| Crystal | Symmetry | System | Functional | Remark | Result |
|---|---|---|---|---|---|
| hexagonal Mn₃GaNi₇As₃W₃ | No. 189 | - | ML-r²SCAN | - | electrical resistivity at 300 K 96 μΩ cm |
| orthorhombic Na₄Mg₆SnO₁₀ | No. 62 | neutral oxygen vacancy (V(O)), O-rich limit | ML-r²SCAN | - | ΔE_f 4.99 eV |
| NdB3O6 | C2/c | - | ML-r²SCAN | - | hole effective mass m_h* 2.33 m_0 |
| monoclinic AgCu(SO₄)₂ | No. 12 | - | ML-r²SCAN, quasi-harmonic to first order | - | r2SCAN-calculated average linear thermal expansivity at T = 300 K 15.4 ppm/K |
| amorphous In-Si-Ti-O (cation ratio In:Si:Ti = 74:14:12) | - | - | ML-r²SCAN+rVV10 | a learned potential made the glass | ρ 5.97 g cm⁻³ |
| I-42d CdSnP2(110) on F-43m InSb(110) | - | - | ML-r²SCAN+rVV10 with HSE06 band edges | - | valence band lineup (CdSnP₂ measured from InSb) -0.55 eV |
| U8SeS7O40 | P21/m | - | ML-HSE06 | - | estimated E_g 3.05 eV |
| Y2ZrO5 | Pnma | - | ML-r²SCAN | - | low-frequency dielectric constant 18.7 |
| 1L-MoSSe (Se side down)/PdTe₂ interface | - | - | ML-r²SCAN+rVV10 with HSE06 band edges | this method failed a lab check | Φ_Bn 1.09 eV |
| amorphous SiO₂/HfO₂ stack with an oxide layer whose cations are 75% yttrium and 25% mercury | - | - | ML-r²SCAN | a learned potential made the glass; this method failed a lab check; the HfO2 is largely crystalline | Vth change -0.673 V |
| TiH₂/3C-SiC(100) contact | - | - | ML-r²SCAN with HSE06 band edges | this method failed a lab check | Φ_Bn 0.21 eV |
| MgAu2(CN)4 | C2/c | - | ML-r²SCAN | - | low-frequency dielectric constant 4.93 |
| interface of AlAs with Al₀.₇₅Ga₀.₂₅As₀.₉₃₇₅Sb₀.₀₆₂₅, pseudomorphic on GaAs(001) | - | - | ML-HSE06 + spin-orbit coupling | this method failed a lab check | valence band lineup (AlAs measured from Al₀.₇₅Ga₀.₂₅As₀.₉₃₇₅Sb₀.₀₆₂₅) -0.31 eV |
| amorphous Zr-Hf-La-Ta-O (cation ratio Zr:Hf:La:Ta = 33:29:26:12) | - | - | ML-r²SCAN with HSE06's shift | a learned potential made the glass; this method failed a lab check | estimated optical band gap (Tauc) 5.13 eV |
| monoclinic Sc₃BiSe₆ | No. 15 | (010) surface plane | ML-r²SCAN | - | ionisation energy 5.76 eV |
| orthorhombic K₃Rh₅Al | No. 74 | (101) surface plane | ML-r²SCAN | - | work function 2.22 eV |